According to ML-DFT-r2SCAN, Ir2Ti3Ta3Se6S6 (space group R-3) has a shear modulus of 44.4 GPa.
According to ML-DFT-PBEsol, GaMgSr2 (space group P4/mmm) has a shear modulus of 17.3 GPa.
At the ML-DFT-r2SCAN level, Ir2FeTi2MgSi2 (space group P-4m2) shows a shear modulus of 91 GPa.
At the ML-DFT-r2SCAN level, Al3MgLa (space group I-4m2) shows a shear modulus of 41.8 GPa.